Surrogate-model predictions for real and hypothetical materials.

ML-RPBE run on B3 AlSb, (100) surface finished: adsorption energy of CO by RPBE = -0.24 eV
an ML model of the study of adsorption in HSE06+D4 (starting from r²SCAN's structures) run on Sc3Pt2Zn in P-3m1, (10-13) surface finished: adsorption energy of N by HSE06+D4 = -1.91 eV
ML-RPBE run on barium niobium oxide (BaNb₃₅O₃₆) in Pmmm, (001) surface finished: adsorption energy of N by RPBE = -1.22 eV
ML-RPBE run on ordered W₀.₇₅Mo₀.₂₅Fe₂ in P3m1, (0001) surface finished: adsorption energy of H by RPBE = -0.64 eV
ML-BEEF-vdW, on RPBE's structures run on CaNd₅Y₁₅Zn₆In₁₂ in P6₃/mcm, (101̄2) surface finished: adsorption energy of CO by BEEF-vdW = -2.09 eV
an ML model of the study of adsorption in HSE06+D4 (starting from r²SCAN+rVV10's structures) run on Rb₃BPN in Pca2₁, (010) surface finished: adsorption energy of O by HSE06+D4 = 0.72 eV
ML-RPBE run on Y₇Rh₁₀Ga₃ intermetallic in Cm, (110) surface finished: adsorption energy of O by RPBE = -1.53 eV
ML-r2SCAN run on BaPt₂ intermetallic in Fd3̄m, (100) surface finished: adsorption energy of CO by r2SCAN = -2.68 eV
ML-r2SCAN run on BaTh3RuS3 in P4/mmm, (111) surface finished: adsorption energy of H2O by r2SCAN = -0.85 eV
an ML model of the study of adsorption in HSE06 (starting from r²SCAN's structures) run on Be₁₀Fe₂Si₂Mo in Pma2, (100) surface finished: adsorption energy of CO by HSE06 = -2.04 eV
an ML model of the study of adsorption in HSE06 (starting from r²SCAN+rVV10's structures) run on YZn₂Ga intermetallic in Amm2, (010) surface finished: adsorption energy of CO by HSE06 = -1.17 eV
ML-RPBE run on zirconium scandium nitride (ZrSc₃N) in Pmn2₁, (010) surface finished: adsorption energy of H by RPBE = -1.02 eV
an ML model of the study of adsorption in HSE06+D4 (starting from r²SCAN's structures) run on zinc silicide (Zn₃Si₂) in R3̄m, (101̄1) surface finished: adsorption energy of HCOO by HSE06+D4 = -1.69 eV
an ML model of the study of adsorption in HSE06+D4 (starting from r²SCAN's structures) run on Ti₃In₇ intermetallic in Cm, (010) surface finished: adsorption energy of N by HSE06+D4 = -1.88 eV
ML-r2SCAN run on aluminum germanide (Al₆Ge₅) in Ibam, (010) surface finished: adsorption energy of H by r2SCAN = -0.30 eV
an ML model of the study of adsorption in HSE06+D4 (starting from r²SCAN's structures) run on Cu2Si in Pnma, (001) surface finished: adsorption energy of N by HSE06+D4 = 0.10 eV
ML-RPBE run on Li₉Y₉Te₂Se₄O₃₆ in P1̄, (101) surface finished: adsorption energy of C by RPBE = 4.15 eV
an ML model of the study of adsorption in HSE06 (starting from r²SCAN+rVV10's structures) run on Ba₅SiAt₄ in I4/m, (130) surface finished: adsorption energy of CO by HSE06 = -0.92 eV
ML-r2SCAN run on Ca₄Mg₃Ir₂ intermetallic in C2/m, (001) surface finished: adsorption energy of CO by r2SCAN = -1.50 eV
an ML model of the study of adsorption in HSE06+D4 (starting from r²SCAN+rVV10's structures) run on hafnium molybdenum nitride (Hf₅MoN₆) in P3̄m1, (0001) surface finished: adsorption energy of S by HSE06+D4 = -2.50 eV
ML-RPBE run on ordered LiIn₀.₅Ga₀.₅S₂ in I4̄, (001) surface finished: adsorption energy of C by RPBE = 4.16 eV
ML-RPBE run on Co3In in P63/mmc, (10-18) surface finished: adsorption energy of S by RPBE = -1.61 eV
ML-RPBE run on Cr2Ni6Ru in C2/m, (110) surface finished: adsorption energy of H by RPBE = -0.57 eV
ML-RPBE run on molybdenum boride (MoB₄) in P3̄m1, (011̄1) surface finished: adsorption energy of CO by RPBE = -1.32 eV
ML-r2SCAN run on ordered Mg₀.₇₅Zn₀.₂₅S in I4̄2m, (100) surface finished: adsorption energy of F by r2SCAN = 0.42 eV
ML-r2SCAN run on strontium aluminum oxide (SrAl₂O₄) in P6₃, (101̄2) surface finished: adsorption energy of OH by r2SCAN = -0.83 eV
ML-BEEF-vdW, on RPBE's structures run on SLa₇N₈ in Imm2, (010) surface finished: adsorption energy of OOH by BEEF-vdW = 2.59 eV
an ML model of the study of adsorption in HSE06 (starting from r²SCAN's structures) run on MgRh₃Ir₂ intermetallic in C2/m, (001) surface finished: adsorption energy of OH by HSE06 = -0.55 eV
ML-r2SCAN run on LuInNi intermetallic in Cmcm, (130) surface finished: adsorption energy of H by r2SCAN = -0.76 eV
an ML model of the study of adsorption in HSE06 (starting from r²SCAN's structures) run on manganese zirconium gallium nitride (Mn₂ZrGaN) in Cmcm, (130) surface finished: adsorption energy of H by HSE06 = -0.80 eV
ML-r2SCAN run on Al5Ge2B in I4/mcm, (100) surface finished: adsorption energy of H by r2SCAN = -0.31 eV
an ML model of the study of adsorption in HSE06+D4 (starting from r²SCAN's structures) run on lithium niobium oxide (LiNbO₃) in R3c, (112̄0) surface finished: adsorption energy of CO by HSE06+D4 = -0.63 eV